Approximate values from a learned model for materials that may not exist:

* TaAg3Te4 (P-43m, #215): ML-r2SCAN and r2SCAN+rVV10 ε_s 7
* NiGe2O10As2 (P21/c, #14): ML-r2SCAN+U and HSE06 ε_s 8
* V2B3Pb6F31 (P-3, #147): ML-r2SCAN and r2SCAN+rVV10 ε_s 15
* FeGeO3(OH) (Pm): ML-r2SCAN+U and HSE06 ε_s 13
* Na2CdGeO4 (P-1): ML-DFT-r2SCAN ε_s 7
* Sr8K2Te9 (P4/nmm, #129): ML-r2SCANh ε_s 10
* Mn3Sn5O12F (P-1, #2): ML-r2SCAN+U and HSE06 ε_s 12
* Zr2MnAc6S14 (P3, #143): ML-r2SCAN and PBEsol+U ε_s 21
* ZnMgH4Se2S2O16 (P1, #1): ML-DFT-r2SCAN ε_s 6.3
* thorium nitride chloride (ThNCl) (P4/nmm, #129): ML-r2SCAN and r2SCAN+rVV10 ε_s 21
* CdMg4S5 (R-3m, #166): ML-DFT-r2SCAN ε_s 17
* Tl2Li2GeTe4 (Ibam, #72): ML-DFT-r2SCAN ε_s 28
* ZnSrCaP2 (Cmc21, #36): ML-r2SCAN and r2SCAN+rVV10 ε_s 16
* YMnO3 (P63/mmc): ML-r2SCAN+U, with HSE06's ε∞ ε_s 27
* sodium iridate (Na2IrO3) (P21/c, #14): ML-DFT-r2SCAN ε_s 14
* YRb3Sb2O6 (P-3m1, #164): ML-DFT-r2SCAN ε_s 9
* In2NaK3Br6 (P-4m2, #115): ML-r2SCAN and r2SCAN+rVV10 ε_s 13
* K2BeF4 (P21/c): ML-DFT-r2SCAN ε_s 5.7
* SnAl4ZrO10 (Cc, #9): ML-DFT-r2SCAN ε_s 13
* TiBaN2 (I-42d, #122): ML-DFT-r2SCAN ε_s 23
* La3CF5 (C2/c, #15): ML-r2SCAN and HSE06 ε_s 16
* Nb2SiO7 (C2, #5): ML-DFT-r2SCAN ε_s 23
* GeNb2O6 (R3m): ML-DFT-r2SCAN ε_s 39
* Li5ReO6 (C2/m): ML-DFT-r2SCAN ε_s 22